| compound | space group | functional | states at Fermi level [per eV per atom] |
|---|---|---|---|
| Ag$_4$PuSe$_5$ | I4/mmm | ML-r2SCAN+rVV10 | 0.483 |
| Ti2GeO2 | Immm | ML-DFT-r2SCAN | 0.410 |
| Mg5Sc4Ga6CuPd7S2 | P4/nmm | ML-DFT-r2SCAN | 0.385 |
| Zr$_6$TiZnN$_3$ | Amm2 | ML-DFT-r2SCAN | 0.503 |